Estimated by a model fitted to DFT

We ran ML-estimated hybrid DFT (HSE06) on the K_{Hf}–Ni_{Hf} complex in monoclinic HfO₂ (space group P2₁/c) and found that its binding energy (positive if they attract) (Fermi level at mid-gap) is -0.55 eV.
When the Al_{Hf}–Ge_{Zr} complex in HfZrO₄ (space group Pc) (an ordered alloy) is calculated with ML-predicted hybrid DFT (HSE06), the binding energy (positive if they attract) (Al_Hf(0) + Ge_Zr(+1) → Al_Hf–Ge_Zr(+1)) is 0.51 eV.